For the model, IrOBr gets an ML-estimated band gap energy of 1.61 electron volts.
For the model, PdNa2S2 (No. 36) gets an ML-estimated Debye temperature of 304 K.
For the model, LaSn0.37Pb0.63Pt (No. 189) gets an ML-estimated Debye temperature of 184 K.
For the model, Mg(LuH4)2 gets an ML-estimated formation enthalpy of -0.35 eV/atom.